# A fitted model's guesses for real and hypothetical materials

ML-DFT (r2SCAN) gives BaCa3Ga4 in P4/mnc a lowest plasma frequency of 3.14 eV.

ML-r²SCAN shifted to the HSE06 gap with spin–orbit coupling predicts that F6 Li2 Te1 in P-31m has a predicted onset above band gap of 0.080 eV.

ML-hybrid DFT (HSE06) predicts that Ca1 H2 O4 in Fddd has a volume of 10.4 Å³/atom.

ML-DFT (r2SCAN) gives Ga4 Ge1 O18 Ti3 V2 in C2/c a volume of 10.5 Å³/atom.

ML-r²SCAN with HSE06 band edges gives a Co substitutional on Mg in Ge3 Mg2 O8 in C2/m (growth conditions most conducive to defect formation) (remark: further charges may be stable) a formation energy with Fermi level at valence band top (charge +2) of -2.71 eV.

ML-DFT (r2SCAN) gives CaYMg28Zn2 in Amm2 a resistivity times mean free path along best axis of 18.0 ×10⁻¹⁶ Ω m².

ML-hybrid DFT (HSE06) predicts that Pr2CoCeO6 in Cmm2 has a birefringence of 0.069.

ML-DFT (r2SCAN) predicts that In2 Nb1 Pt1 in P4/mmm has a mean interband ε2 from 800 to 2500 nm of 29.3.

ML-DFT (r2SCAN) gives WFePt in Imm2 a lead of parallel spins over the best other order of -22 meV per magnetic atom.

ML-r²SCAN+rVV10 predicts that Ag1 As1 S4 U1 in Imma has a distance to the next valence band of its spin of 0.011 eV.

ML-DFT (r2SCAN) predicts that Al1 Mg1 Ni1 Y1 in P-3m1 has a permittivity at 633 nm (ε2) of 14.6.

ML-DFT (r2SCAN) gives CeCr12 in I-4m2 an elastic constant (C13) of 29 GPa.

ML-DFT (r2SCAN) gives Pd3 Pt1 S6 Tl2 in P-3m1 a mean longitudinal polar phonon of 12.0 meV.

ML-DFT (r2SCAN) gives palladium metaarsenate in P-31m (300 K) a lattice thermal conductivity in 100 nm grains of 11.9 W/(m K).

ML-r²SCAN+rVV10 and r²SCAN gives BaCaMgSbAs in Cmc21 a total infrared intensity of 1499 km/mol.

ML-DFT (r2SCAN) gives Mo1 Ni3 Pt2 in C2/m an interband ε2 (1.5 eV) of 52.1.

ML-DFT (r2SCAN) gives B1 Pt4 Si1 in Pnma a reflectance (450 nm) of 49.8 %.

ML-r²SCAN+rVV10 gives Sn(100)/IrO2(101) (remark: this method failed a lab check) a contact angle of 0 degrees.

ML-DFT (r2SCAN) predicts that Al2 S6 Zn3 in C2 has a largest longitudinal e of 0.15 C/m².

ML-r²SCAN+rVV10 predicts that Bi2 O4 Sr1 in R-3m (300 K) has a lattice thermal conductivity of 3.8 W/(m K).

ML-hybrid DFT (HSE06) predicts that Sr3CrO6 in Cmc21 has a birefringence of 0.138.

ML-DFT (r2SCAN) gives NiAlGa4 in I4/mmm a reflectance (650 nm) of 67.2 %.

ML-DFT-PBEsol predicts that N1 Sc1 Ti1 in P63/mmc has a Young's modulus of 184 GPa.

ML-r²SCAN+rVV10 predicts that Bi1 Cl24 Cs12 Sb3 in P-1 has an electron density of states mass of 3.9 m_e.